Surrogate-model predictions

I4/mmm NbPd3(001) on I41/a BaWO4(001) by ML-estimated r2SCAN+rVV10 (remark: this method failed a lab check: work of separation) => work of interfacial separation 1.91 J m-2
Pnma Nb2C(201) on P42/mnm SnO2(100) by ML-estimated r2SCAN+rVV10 (remark: this method failed a lab check: work of separation) => work of interfacial separation 3.48 J m-2
Pm-3m MgAu(110)/Pm-3n trivanadium silicide (110) interface by ML-estimated r2SCAN+rVV10 => work of interfacial separation 2.97 J m-2
R-3c rhodium trifluoride (0001)/Pn-3m SiC2N4(111) interface by ML-estimated r2SCAN+rVV10 => work of interfacial separation 1.48 J m-2
Im-3m iron(100)/I4/mcm dimolybdenum boride (211) interface by ML-estimated r2SCAN+rVV10 => work of interfacial separation 4.46 J m-2
I4/mmm hafnium dihydride (112)/I4/mmm TiGa3(001) interface by ML-estimated r2SCAN+rVV10 => work of interfacial separation 2.33 J m-2
P4_32_12 silica(100)/P-3m1 SrMg2As2(0001) interface by ML-estimated r2SCAN+rVV10 => work of interfacial separation 2.71 J m-2
P6_3/mmc V2GaC(10-10)/Im-3m cesium(110) interface by ML-estimated r2SCAN+rVV10 => work of interfacial separation 0.75 J m-2
Imma silicon triboride (010)/Pnma yttrium fluoride (010) interface by ML-estimated r2SCAN+rVV10 => work of interfacial separation 0.56 J m-2
P6_3/mmc trititanium aluminide (0001)/Pn-3m cuprous oxide (111) interface by ML-estimated r2SCAN+rVV10 (remark: this method failed a lab check: work of separation) => work of interfacial separation 4.4 J m-2
P4/mmm CoPt(101)/P4/mmm CuAu(110) interface by ML-estimated r2SCAN+rVV10 => work of interfacial separation 3.03 J m-2
Pnma Co2Si(101) on Fm-3m Al(100) by ML-estimated r2SCAN+rVV10 => work of interfacial separation 3.98 J m-2
Fm-3m scandium arsenide (100)/Im-3m tungsten(110) interface by ML-estimated r2SCAN+rVV10 => work of interfacial separation 2.78 J m-2
R-3m PtCoO2(0001)/C2/m cobalt monogermanide (100) interface by ML-estimated r2SCAN+rVV10 => work of interfacial separation 4.8 J m-2
Pn-3m cuprous oxide (111)/P6_3mc aluminum nitride (0001)B interface by ML-estimated r2SCAN+rVV10 => work of interfacial separation 3.9 J m-2
P4_2/mnm ruthenium dioxide (100)/Fd-3m LiGa(110) interface by ML-estimated r2SCAN+rVV10 => work of interfacial separation 2.65 J m-2
R-3m Ti5Al2C3(0001) on R-3m HgIn(10-14) by ML-estimated r2SCAN+rVV10 => work of interfacial separation 2.78 J m-2
P6_222 tantalum digermanide (10-10)/I4/mmm protactinium(110) interface by ML-estimated r2SCAN+rVV10 => work of interfacial separation 3.43 J m-2
P4/mbm V3B2(100)/Pm-3m nickel monoaluminide (110) interface by ML-estimated r2SCAN+rVV10 => work of interfacial separation 3.92 J m-2
P63/mcm Hf5Al3N(10-10) on Pnma P2O5(100) by ML-estimated r2SCAN+rVV10 (remark: this method failed a lab check: work of separation) => work of interfacial separation 0.43 J m-2
P63/mmc Co(0001) on I-42d MgGeP2(101) by ML-estimated r2SCAN+rVV10 (remark: this method failed a lab check: work of separation) => work of interfacial separation 2.27 J m-2
P4/mmm NbRu(101)/I4/mmm terbium oxytelluride (102) interface by ML-estimated r2SCAN+rVV10 (remark: this method failed a lab check: work of separation) => work of interfacial separation 1.76 J m-2
Pm-3m YAg(100)/C2/c neodymium metaborate (10-1) interface by ML-estimated r2SCAN+rVV10 (remark: this method failed a lab check: work of separation) => work of interfacial separation 1.75 J m-2
Pna2_1 zinc chloride (100)/P-62m CaAgAs(0001) interface by ML-estimated r2SCAN+rVV10 => work of interfacial separation 0.98 J m-2